# Learned estimates of DFT results for real and hypothetical materials

| formula | symmetry | method | formation energy [eV atom⁻¹] |
|---|---|---|---|
| K3Na2Ca2Hf | P4/mmm | ML-r²SCAN | 0.10 |
| SrCa2Zn2GeIr2 | #160 | ML-r²SCAN | -0.50 |
| KRbYb2O4 | #2 | ML-r²SCANh | -2.75 |
| NiZr5Ru4 | #12 | ML-r²SCAN | -0.58 |